ML estimates for possibly hypothetical materials (not first-principles results)

Within ML-r2SCAN+rVV10 with HSE06 band edges, Li on Mg's site in MgTe in P63/mmc (in the growth that favours it most) (remark: further charges may be stable) is found to have an E_form (E_F at midgap) of 0.03 eV.
Al₂O₃-Ta₂O₅-Bi₂O₃ glass (34 mol% Ta₂O₅ and 24 mol% Bi₂O₃, balance Al₂O₃) was studied in ML-r2SCAN with HSE06's shift (remark: a learned potential made the glass; this method failed a lab check), where its predicted Tauc band gap equals 4.34 eV.
BaMn₂Cr₂F₁₂ in P-4m2 was studied in ML-r2SCAN+U and HSE06, where its clamped-ion dielectric permittivity ε(∞) equals 2.35.
monolayer α-In2Se3 (octahedral In down) on W(111) was studied in ML-r2SCAN+rVV10 with HSE06 band edges (remark: this method failed a lab check), where its n-type SBH equals -0.12 eV.
Within ML-r2SCAN meta-GGA, a Sb₃Ru electrode on Al₂O₃ (remark: a learned potential made the glass) is found to have an unrelaxed work of adhesion of 0.16 J m⁻².
P63/mmc Ti(0001) on F-43m GaP(110) was studied in ML-r2SCAN+rVV10 with HSE06 band edges (remark: this method failed a lab check), where its n-type SBH equals 1.05 eV.
ordered Hg₀.₅Zn₀.₅Te in Pmc2₁ was studied in ML-HSE06 hybrid DFT, where its predicted bandgap equals 1.01 eV.
Within ML-r2SCAN+rVV10, the (110) facet of Sn₂GeAs₄ in I-4 is found to have a VBM depth below vacuum of 5.10 eV.